Cu$_4$Ti$_3$Ge$_2$ (P-62m); ML-DFT-r2SCAN; C$_{11}$: 244 GPa
SrGe$_8$Bi$_6$ (R-3); ML-r²SCAN+rVV10; C$_{11}$: 68 GPa
PdRh$_2$Ga$_6$ (P-3m1); ML-DFT-r2SCAN; C$_{11}$: 158 GPa
Sc$_2$La$_6$Cs$_3$PCl$_{26}$ (P2); ML-r²SCAN+rVV10; C$_{11}$: 30 GPa
Rh$_4$CoV$_4$ (I4/mmm); ML-DFT-r2SCAN; C$_{11}$: 367 GPa
Sn$_4$MgS$_5$ (R-3m); ML-r²SCAN+rVV10; C$_{11}$: 107 GPa
NbFe3Co3As4O20 (P-1); ML-r²SCAN+U; C$_{11}$: 215 GPa
BiF3 (R-3); ML-r²SCAN+rVV10; C$_{11}$: 50 GPa
Ir$_2$Sb$_2$TeS (P2$_1$); ML-r²SCAN+rVV10; C$_{11}$: 288 GPa
PbTi$_9$O$_{20}$ (C2/m); ML-DFT-r2SCAN; C$_{11}$: 341 GPa
Ga$_4$Sr$_3$ (Immm); ML-DFT-r2SCAN; C$_{11}$: 71 GPa
F$_2$Ni$_4$AgAs$_3$ (P-4m2); ML-DFT-r2SCAN; C$_{11}$: 167 GPa
TaNi$_3$Ca$_2$O$_8$ (C2); ML-r²SCAN+U; C$_{11}$: 196 GPa
CaAg2Mg (Imm2); ML-DFT-r2SCAN; C$_{11}$: 71 GPa
Ac3SrO4 (Pnma); ML-DFT-r2SCAN; C$_{11}$: 153 GPa
Pd$_3$O$_5$Ti (P2/m); ML-r²SCAN+U; C$_{11}$: 250 GPa
CaHf2B2O8 (P-1); ML-DFT-r2SCAN; C$_{11}$: 322 GPa
ZnInGa4 (F222); ML-DFT-r2SCAN; C$_{11}$: 82 GPa
In$_2$Sr$_3$ (C2/c); ML-DFT-r2SCAN; C$_{11}$: 41 GPa
Pt$_{12}$Sn$_6$Cu$_2$InMg$_7$ (P1); ML-DFT-r2SCAN; C$_{11}$: 183 GPa
PdLa (Pm-3m); ML-DFT-r2SCAN; C$_{11}$: 107 GPa
ytterbium ruthenate pyrochlore; ML-DFT-r2SCAN; C$_{11}$: 339 GPa
La$_2$BaSe$_2$Ge$_7$ (R-3m); ML-DFT-r2SCAN; C$_{11}$: 114 GPa
Au$_3$K$_3$Sb$_2$ (R-3m); ML-DFT-r2SCAN; C$_{11}$: 46 GPa